Machine-learning estimates, not calculations

diamond-cubic Ge (Fd-3m), interstitial Li atom adjacent to a single H interstitial
functional: ML-predicted HSE06
complex binding energy with E_F at the conduction band's bottom: 0.92 eV

CaF2, Ta_int, q = +2, fluorite-type
functional: estimated HSE06
energy barrier for diffusion (excluding formation): 2.37 eV

wurtzite AlN, complex of a carbon atom occupying an aluminum site and magnesium on the aluminum site
functional: ML-estimated HSE06
Fermi-level-dependent binding energy at mid-gap: 0.82 eV

bulk 2H-WSe2, Sc_W substitution paired with Si substituting for W
functional: estimated HSE06
stabilization energy of the pair in Sc_W(+1) + Si_W(0) → Sc_W–Si_W(+1): 0.68 eV

C (Fd-3m), tellurium atom occupying a carbon site paired with a Na_i interstitial
functional: ML-HSE06
remark: shallow levels aren't counted
+2/+1 level relative to the VBM: 2.01 eV

bromellite (BeO), B_Be-Sc_Be pair
functional: ML-estimated HSE06
binding energy (positive if they attract) (B_Be(-1) + Sc_Be(+1) → B_Be–Sc_Be(0)): 2.01 eV

4H-SiC, Te replacing a Si atom paired with interstitial Cu
functional: ML-predicted HSE06
charge-neutral pair binding energy: 0.96 eV

ZrO2 (P42/nmc), C hopping via vacancies, tetragonal, on O's site, paired with a vacancy of O, charge -2
functional: ML-estimated r2SCAN
migration barrier: 2.79 eV